Machine-learning estimates, not calculations

| Formula | Method | Work of separation W<sub>sep</sub> [J m-2] |
|---|---|---|
| CsHgF<sub>3</sub>(100)/YF<sub>3</sub>(010) | ML-predicted r2SCAN+rVV10 | 0.52 |
| TaN(11-20) [P-62m]/NiMnSb(100) | ML-predicted r2SCAN+rVV10 | 2.64 |